Machine-learning estimates, not calculations

[ML-estimated r2SCAN+rVV10] P6/mmm MgB2 (10-11) with a Pnma Cr3C2 (001) overlayer: ideal work of separation = 3.77 J m-2
[ML-estimated r2SCAN+rVV10] Fm-3m TiC (100) with a Pbcn V2C (010) overlayer: ideal work of separation = 3.46 J m-2
[ML-estimated r2SCAN+rVV10] P42/mnm MgF2 (101) with a Pm-3m YZn (100) overlayer (remark: this method failed a lab check: work of separation): ideal work of separation = 1.08 J m-2
[ML-estimated r2SCAN+rVV10] Pm-3m ThTe(110) on P63/mmc CuScO2(10-10) (remark: this method failed a lab check: work of separation): ideal work of separation = 1.39 J m-2
[ML-estimated r2SCAN+rVV10] Pm-3m YZn (110) with a Pm-3n Nb3Au (100) overlayer: ideal work of separation = 3.27 J m-2
[ML-estimated r2SCAN+rVV10] P-1 HfZrO4 (001) [baddeleyite (001)] with a R-3m RbSmSe2 (0001) overlayer: ideal work of separation = 0.39 J m-2
[ML-estimated r2SCAN+rVV10] Cmc21 K2Se3 (010) with a Pnma ZrPtGe (100) overlayer (remark: this method failed a lab check: work of separation): ideal work of separation = 3.32 J m-2
[ML-estimated r2SCAN+rVV10] O-terminated PdCoO2 (0001) with a Sr (111) overlayer (remark: this method has passed no lab check, and failed one on pairs that react): ideal work of separation = 4.67 J m-2
[ML-estimated r2SCAN+rVV10] Pnma LaYO3(001) on I-42d CuGaSe2(101): ideal work of separation = 1.31 J m-2
[ML-estimated r2SCAN+rVV10] C2/c LuNbO4 (010) with a Fm-3m Co (111) overlayer (remark: this method failed a lab check: work of separation): ideal work of separation = 0.91 J m-2
[ML-estimated r2SCAN+rVV10] F-43m ZnTe (110) with a R-3 ZnTiO3 (0001) overlayer: ideal work of separation = 0.45 J m-2
[ML-estimated r2SCAN+rVV10] Pnma Ca2Sn (001) with a Fd-3m YRh2 (100) overlayer (remark: this method failed a lab check: work of separation): ideal work of separation = 2.11 J m-2
[ML-estimated r2SCAN+rVV10] Pnma PdSi(111) on Fm-3m VN(100): ideal work of separation = 1.42 J m-2
[ML-estimated r2SCAN+rVV10] P4/mmm FePt (101) with a Pm-3m Pd3Sn (100) overlayer: ideal work of separation = 3.54 J m-2
[ML-estimated r2SCAN+rVV10] Cmcm YSi (001) with a R-3m MoB2 (10-11) overlayer: ideal work of separation = 2.65 J m-2
[ML-estimated r2SCAN+rVV10] Fm-3m Cu(111) on P6/mmm MgB2(0001): ideal work of separation = 3.98 J m-2
[ML-estimated r2SCAN+rVV10] P4mm PbTiO3 (100) with a Pnnm Pd2B (101) overlayer (remark: this method failed a lab check: work of separation): ideal work of separation = 1.04 J m-2
[ML-estimated r2SCAN+rVV10] R-3m RbErS2 (10-11) with a Fm-3m Al (110) overlayer (remark: this method failed a lab check: work of separation): ideal work of separation = 0.67 J m-2
[ML-estimated r2SCAN+rVV10] Cmcm NiB (010) with an I41/amd WB (112) overlayer: ideal work of separation = 3.33 J m-2
[ML-estimated r2SCAN+rVV10] Fm-3m Pd(110) on P6/mmm HfB2(0001): ideal work of separation = 5.78 J m-2
[ML-estimated r2SCAN+rVV10] Cmcm TaB (111) with a P-6m2 MoP (10-11) overlayer: ideal work of separation = 4.24 J m-2
[ML-estimated r2SCAN+rVV10] I4/mcm Hf2Ge(101) on P3121 BaZnO2(10-10) (remark: this method failed a lab check: work of separation): ideal work of separation = 2.67 J m-2
[ML-estimated r2SCAN+rVV10] Fm-3m Ac (100) with an I4/mmm WSi2 (110) overlayer: ideal work of separation = 2.67 J m-2
[ML-estimated r2SCAN+rVV10] P-421m BaS3 (101) with an Im-3m Nb (110) overlayer (remark: this method failed a lab check: work of separation): ideal work of separation = 3.29 J m-2
[ML-estimated r2SCAN+rVV10] Pm-3m TaIr3 (100) with a Pm-3m RuAl (100) overlayer: ideal work of separation = 6.32 J m-2
[ML-estimated r2SCAN+rVV10] Fm-3m NiSi2(111) on P63/mcm Hf5Si3(0001): ideal work of separation = 3.33 J m-2
[ML-estimated r2SCAN+rVV10] CoAl(110) on Si2N2O(110) (sinoite structure) (remark: this method failed its lab check): ideal work of separation = 1.91 J m-2
[ML-estimated r2SCAN+rVV10] B-terminated NbB2 (0001) with a La (111) overlayer (remark: this method has passed no lab check, and failed one on pairs that react): ideal work of separation = 4.02 J m-2
[ML-estimated r2SCAN+rVV10] P42/mnm IrO2 (100) with a Fm-3m Co2MnGe (110) overlayer: ideal work of separation = 3.37 J m-2
[ML-estimated r2SCAN+rVV10] Fm-3m Pt(100) on Fm-3m Li2O(111) (remark: this method failed a lab check: work of separation): ideal work of separation = 1.13 J m-2
[ML-estimated r2SCAN+rVV10] Pm-3m SrHg(110) on P-3m1 TiTe2(0001): ideal work of separation = 1.17 J m-2
[ML-estimated r2SCAN+rVV10] HfSiO4 (101) with a RuAl (110) overlayer (remark: this method failed a lab check: a work of adhesion's change between two substrates): ideal work of separation = 1.36 J m-2